Estimated by a model fitted to DFT

We ran ML-predicted HSE06 on the first-neighbour pair formed by Se substituting for O and Ca occupying one In site in crystalline InGaZnO4, with Ga and Zn ordered in rows and found that its charge-conserving binding energy for Ca_In(-1) + Se_O(+1) → Ca_In–Se_O(0) is 0.59 eV.

When Cl on Si's site next to interstitial vanadium (V, which isn't a vacancy) in diamond cubic Si (Fd-3m) is calculated with estimated HSE06, the E_b for (Cl_Si-vanadiumᵢ)•• from Cl_Si• + vanadiumᵢ• (positive if bound) is 1.17 eV.

When the P_O-O_i complex in monoclinic HfO2 is calculated with ML-estimated HSE06, the energy released by the reaction P_O(-1) + O_i(0) → P_O–O_i(-1) is 2.18 eV.

We ran surrogate HSE06 on a vacancy on the oxygen site next to a V_Zr vacancy in monoclinic ZrO2 and found that its binding energy (attraction positive) for v_O(+2) + v_Zr(-1) → v_O–v_Zr(+1) is 1.83 eV.

When In on Ga's site next to Zn on Ga's site in β-Ga2O3 is calculated with ML-HSE06, the binding energy at E_F = mid-gap is 0.02 eV.

We ran surrogate HSE06 on a nearest-neighbor pair of a germanium atom at an interstitial site and gallium on the germanium site in diamond-cubic Ge (Fd-3m) and found that its Fermi-level-dependent binding energy at mid-gap is 1.13 eV.

When Mo on Ga's site next to Mo on Ga's site in wurtzite GaN is calculated with estimated HSE06, the energy gain upon Mo_Ga(+1) + Mo_Ga(+1) → Mo_Ga–Mo_Ga(+2) is -0.06 eV.

We ran ML-estimated HSE06 on a complex of B on the Si site and Mo substituting for C in 3C-SiC and found that its equilibrium binding energy at mid-gap is 2.69 eV.

When the first-neighbour pair formed by B at a site normally held by Hf and C substituting for Zr in HfZrO4 (Pc) (an ordered alloy) is calculated with ML-HSE06, the complex binding energy, B_Hf(0) + C_Zr(+1) → B_Hf–C_Zr(+1) is 1.37 eV.

When Ca on Al's site next to interstitial Cl in α-Al2O3 is calculated with ML-estimated HSE06, the binding energy associated with Ca_Al(0) + Cl_i(+1) → Ca_Al–Cl_i(+1) is 1.03 eV.

When an interstitial Cr atom with P at a site normally held by Si as its nearest neighbour in α-quartz SiO2 (P3221) is calculated with ML-HSE06, the binding energy (positive if they attract) (P_Si(+1) + Cr_i(+2) → P_Si–Cr_i(+3)) is -2.09 eV.

When the nearest-neighbour configuration of a vacant Ge site and Zr at a site normally held by Ge in zinc-blende SiGe (F-43m) (an ordered alloy) is calculated with ML-HSE06, the energy lowering upon pairing, Zr_Ge(0) + v_Ge(-1) → Zr_Ge–v_Ge(-1) is 0.67 eV.

When the Si_C-C_i complex in C (Fd-3m) is calculated with surrogate HSE06, the equilibrium binding energy at the valence band's top is 1.29 eV.

We ran estimated HSE06 on substitutional Cl on the As site in the first coordination shell of Sb on the Ga sublattice in zinc-blende GaAs and found that its binding energy (positive if they attract) (Cl_As(0) + Sb_Ga(+2) + e⁻ → Cl_As–Sb_Ga(+1)) is 1 eV.

We ran ML-predicted HSE06 on Mg on the Si site beside C replacing a N atom in β-Si3N4 (P63/m) and found that its binding energy of the 0 complex is 1.28 eV.

We ran ML-estimated HSE06 on a complex of aluminum substituting for molybdenum and a lithium interstitial in bulk 2H-MoS2 and found that its binding energy (attraction positive) for Al_Mo(-3) + Li_i(+1) → Al_Mo–Li_i(-2) is 1.42 eV.

When Al at a site normally held by Y in the first coordination shell of Mn substituting for Y in bixbyite Y2O3 is calculated with ML-estimated HSE06, the binding energy (positive if they attract) (Al_Y(-1) + Mn_Y(-1) → Al_Y–Mn_Y(-2)) is 0.31 eV.